Estimated by a model fitted to DFT

surrogate HSE06 predicts that a Ni interstitial paired with a vanadium interstitial in baddeleyite-type HfO₂ (remark: shallow levels aren't counted) has a transition level above valence band (+2/+1) of 3.09 eV.